Approximate values from a learned model for real and hypothetical materials.

Be4TeSe3 in R3m, (11-23) surface | ML-r²SCAN+rVV10 | specific surface energy: 0.77 J m⁻²
La3ZrN4 in P-1, (100) surface | ML-r²SCAN | specific surface energy: 0.76 J m⁻²
Ca4Rh3 in C2/c, (100) surface | ML-r²SCAN | specific surface energy: 0.76 J m⁻²
Al1 In2 Ni12 Pt6 Te3(001) surface in Pmmm, orthorhombic | ML-r²SCAN | specific surface energy: 0.20 J m⁻²